# ML estimates for materials that may not exist (not simulated directly)

Calculations on KNaTiF6 [Pna21] with ML-HSE06 yield a high-frequency dielectric constant ε$_∞$ of 2.0.

Calculations on monolayer α-In2Se3 (octahedral In down) on TiC(100) with ML-r2SCAN+rVV10 yield an unrelaxed separation energy per unit area of 0.6 J m⁻².